Surrogate-model predictions for known or invented materials

| Formula | Symmetry | Functional | Plasma frequency [eV] |
|---|---|---|---|
| MgNi2Sn | Fm-3m | ML-r2SCAN | 6.66 |